{"compound": "non-crystalline Al₀.₅₅La₀.₃₆Si₀.₀₉O₁.₅₄₅", "method": "ML-r2SCAN", "remark": "a learned potential made the glass", "form. energy [eV/atom]": -3.35}